Estimates for ideal, clean interfaces

ML-predicted r2SCAN+rVV10 gives Ta-terminated TaB2(0001) with a La(001) overlayer (remark: this method has passed no lab check, and failed one on pairs that react) a W_sep of 2.87 J m-2.
ML-predicted r2SCAN+rVV10 predicts that MAX-phase Zr2InN(10-10)/tetragonal Ba2HfS4(001) (remark: this method failed a lab check: work of separation) has a W_sep of 0.96 J m-2.